# Surrogate-model predictions for possibly hypothetical materials

* Zn2Ge2As3P [C2, #5], C replacing P, in the growth that favours it most: ML-r2SCAN with HSE06 band edges (remark: further charges may be stable) ΔH_f (E_F = E_VBM + E_g/2) 1.8 eV